Approximate values: calculated results with some random noise added.

Question: For Ta(110) in contact with TaN-terminated Ta₂N(1̄21̄1), what is the work of separation in approximate r²SCAN+rVV10? Answer: 4.60 J/m².
The approximate r²SCAN+rVV10 data give the work of separation for a Nb₃Ge(100)/CaAg(001) stack as about 2.10 J/m².
According to approximate r²SCAN+rVV10, the work of separation for a tetragonal GeO₂(100)/Ca₂Al₂O₅(010) stack equals about 2.21 J/m².
Approximate r²SCAN+rVV10 work of separation for a Cu₃Sn(001)/LaSF(001) stack (remark: this method failed a lab check: work of separation): 0.13 J/m².
For an Y₃Ge₄(001)/monoclinic MoTe₂(001) stack, approximate r²SCAN+rVV10 gives the work of separation as about 0.6 J/m².
Evaluating the work of separation for Ru(0001) in contact with KCl(110) (remark: this method failed a lab check: a work of adhesion's change between two substrates) with approximate r²SCAN+rVV10 gives 0.5 J/m².
The value we adopt for the approximate r²SCAN+rVV10 work of separation of Immm Sr2PdO3(001) on P63/mmc MoTe2(0001) is about 0.37 J/m².
